These calculated values have been blurred a little, so none is exact

## baddeleyite-type hafnia, pair made of a niobium atom occupying a hafnium lattice site and a tin atom occupying a hafnium lattice site
approximate HSE results
E(3-/2-) - E_VBM: 5.29 eV